Output of a DFT surrogate for possibly hypothetical materials

We ran ML-r²SCAN on ordered PtSn0.5Si0.5 [P-6m2] and found that its estimated energy gap is 0.0 eV.

When Hf4CuC3 [P63/mmc] is calculated with ML-r²SCAN, the estimated energy gap is 0.0 eV.

We ran ML-HSE06 + spin-orbit coupling on the InAs/InAlP (In fraction 0.125) heterojunction (substrate: GaP(001)) (remark: this method failed a lab check) and found that its VBO (first layer relative to the second layer) is 1.4 eV.

We ran ML-HSE06 on the (11-20) surface plane of Fe2Mo3O12 (iron(III) molybdate) [R-3c] (from the bulk band edges) and found that its ionization energy is 10.5 eV.

We ran ML-r²SCAN+rVV10 on the (001) surface of InTe [P2/m] and found that its ionization energy is 5.3 eV.

When amorphous Se57Al43 oxynitride with 17% N is calculated with ML-r²SCAN (remark: a learned potential made the glass), the energy of formation is -2.0 eV per atom.

We ran ML-r²SCAN with HSE06's shift on amorphous Ta2O5–HfO2–ZrO2 (56.2 mol% Ta2O5, 29.7 mol% HfO2, 14.1 mol% ZrO2) (remark: a learned potential made the glass; this method failed a lab check) and found that its estimated band gap energy by the Tauc method is 4.7 eV.

We ran ML-r²SCAN+U on GaCrO3 [C2/c] (evaluated at temperature T = 300 K) and found that its lattice thermal conductivity κ_pure of isotopically pure material is 29 W/m·K.

When amorphous ZrO2 with a crystalline W3Y overlayer is calculated with ML-r²SCAN (remark: a learned potential made the glass), the unrelaxed Wad is 4.1 J m⁻².

We ran ML-r²SCAN+rVV10 on C8H6Cl2GeN4 [P2/c] and found that its formation energy per atom is -0.1 eV per atom.

When FrCs3P8Se2O26 [Imm2] is calculated with ML-HSE06, on the structure from r²SCAN, the electronic contribution to the relative permittivity at the HSE06 level is 2.4.

When amorphous SiO2–B2O3–Al2O3–MgO (67.5 mol% SiO2, 21.4 mol% B2O3, 8.4 mol% Al2O3, 2.6 mol% MgO) is calculated with ML-r²SCAN+rVV10 (remark: a learned potential made the glass), the E is 53 GPa.

When amorphous La0.41Si0.33Sc0.26O1.17N0.33 is calculated with ML-HSE06 (remark: a learned potential made the glass), the estimated Eg including tail states is 4.2 eV.

We ran ML-r²SCAN+rVV10 on 1L-SnS on a CoSi2(111) electrode and found that its work per unit area to rigidly separate the interface is 0.8 J m⁻².

We ran ML-r²SCAN on ordered Ta0.5Nb0.5Al5Ni4 (210) [Pbam] and found that its work function is 4.5 eV.

When amorphous Si0.5Y0.38La0.12O1.34N0.27 is calculated with ML-HSE06 (remark: a learned potential made the glass), the estimated Eg including tail states is 4.7 eV.

We ran ML-HSEsol on LiAlPdSe4 [I-4] and found that its estimated energy gap is 0.8 eV.

We ran ML-r²SCAN+rVV10 on Er2Hg (001) [Pnma] and found that its work function is 3.3 eV.

When the Mo(110)/Na2Te(110) contact is calculated with ML-r²SCAN+rVV10 with HSE06 band edges (remark: this method failed a lab check), the n-SBH is 0.2 eV.

We ran ML-r²SCAN with hybrid band edges on amorphous Ga0.5Hf0.5O1.5N0.17 on InGaAs2 (remark: a learned potential made the glass; this method failed a lab check) and found that its CBO (insulator relative to the semiconductor) is 2.1 eV.

We ran ML-r²SCAN+rVV10 on the neutral point defect V_F in HfSnF6 [P2/c] (in the fluorine-rich limit) and found that its formation enthalpy is 5.8 eV.

We ran ML-r²SCAN with HSE06's shift on amorphous Al45La32Hf20Ti3 oxide (remark: a learned potential made the glass; this method failed a lab check) and found that its estimated band gap energy by the Tauc method is 5.0 eV.

When LiCl(100) on a TlCl(100) substrate is calculated with ML-r²SCAN+rVV10 (remark: this method failed a lab check), the work of separation is 0.2 J m⁻².

When Ra2MnCaO6 [I4/m] is calculated with ML-r²SCAN+U, the shear modulus G is 51 GPa.

When BaIn8GeC2 [Cmcm] is calculated with ML-r²SCAN, the shear modulus G is 20 GPa.

We ran ML-r²SCAN on Th2S3 (dithorium trisulfide) [R32] and found that its K0 is 85 GPa.

We ran ML-r²SCAN, without spin-orbit coupling, over all directions on Ca2Cu2TcS5 [C2/m] and found that its effective mass of electrons is 2.6 mₑ.

We ran ML-r²SCAN+rVV10 on a learned potential's paths on interstitial In (In_i) diffusion in Na2In2Te3 [C2/m] (ion charge: 2, path: the easiest) and found that its E_mig is 0.4 eV.

When Zn2Sn3O8 [P4332] is calculated with ML-r²SCAN, the ε∞ (r2SCAN) is 3.8.

When the point defect Se_P in PdP2 (palladium diphosphide) [C2/c] is calculated with ML-r²SCAN with HSE06 band edges (remark: further charges may be stable), the (-1/0) acceptor level above the valence band is 1.1 eV.

When CaZrGeO5 (10-1) [P-1] (from the bulk band edges) is calculated with ML-r²SCAN, the ionization energy is 7.4 eV.

We ran ML-r²SCAN+rVV10 on Gd2LaAtO3ClF [P-3m1] and found that its estimated energy gap is 2.0 eV.